Values estimated by a neural network for real and hypothetical materials:

compound & symmetry & theory & remark & result \\
\hline
Be2O7Si2Zn & No. 113 & ML-r²SCAN & - & largest shear d 1.34 pC/N \\
AlMo2N5 & P321 & ML-r²SCAN & - & density 5.02 g/cm³ \\
gadolinium pyrosilicate (Gd2Si2O7) & No. 2 & ML-r²SCAN & - & electron density of states mass 31 m_e \\
GaHf2Ir & No. 11 & ML-r²SCAN & - & permittivity at 633 nm (ε1) 3.3 \\
HfMg & No. 62 & ML-r²SCAN & - & mean phonon frequency 159 cm-1 \\
MnSi2Sr2Zn & No. 194 & ML-r²SCAN & - & transverse sound speed 3.04 km/s \\
ZrRu2 contact on GaN(10-10) & - & ML-r2SCAN with HSE06 band edges & this method failed a lab check & hole barrier 2.25 eV \\
Ga4Ir10Se4Si & No. 11 & ML-r2SCAN+rVV10 & - & elastic constant (C33) 172 GPa \\